Surrogate-model predictions

## diamond cubic Si in Fd-3m, Al on Si's site next to Cu on Si's site
ML-predicted HSE06 results
remark: shallow levels aren't counted
energy of the +1/0 transition above the valence band top: 0.01 eV

## polar orthorhombic HfO2, substitutional P on the Hf sublattice next to a Li atom at an interstitial site
estimated HSE06 results
remark: shallow levels aren't counted
(+2/0) level measured from the valence band maximum: 4.04 eV

## wurtzite AlN in P63mc, complex of an interstitial Cr atom and Ni at an interstitial site at nearest-neighbour separation
estimated HSE06 results
remark: shallow levels aren't counted
location of ε(+3/+2) above the valence band edge: 0.98 eV

## 4H-SiC, La on the C site next to Pt replacing a Si atom
ML-estimated HSE06 results
remark: shallow levels aren't counted
transition level above valence band (+2/+1): 0.67 eV

## Hf0.5Zr0.5O2 in hafnia's polar orthorhombic form, with Hf and Zr in alternate (001) planes, nearest-neighbor pair of a Zr_Hf substitution and Hf substituting for Zr
ML-estimated HSE06 results
remark: shallow levels aren't counted
position of the -1/-2 level above the VBM: 5.24 eV

## α-GaN, vacancy of Ga next to interstitial Be
ML-predicted HSE06 results
remark: shallow levels aren't counted
(+1/0) level measured from the valence band maximum: 0.61 eV

## β-Ga2O3 in C2/m, As_O-F_O pair
estimated HSE06 results
remark: shallow levels aren't counted
(+6/+4) level measured from the valence band maximum: 0.79 eV

## α-quartz SiO2, extra, interstitial Be atom beside a Mg atom occupying a Si site
estimated HSE06 results
remark: shallow levels aren't counted
+1/0 charge-state transition energy above the VBM: 2.72 eV

## α-Al2O3, arsenic in place of one oxygen atom next to a chromium interstitial
estimated HSE06 results
remark: shallow levels aren't counted
position of the +3/+2 level above the VBM: 1.88 eV

## monoclinic ZrO2, Cl_O-Fe_i pair
surrogate HSE06 results
remark: shallow levels aren't counted
(+2/+1) level measured from the valence band maximum: 3.4 eV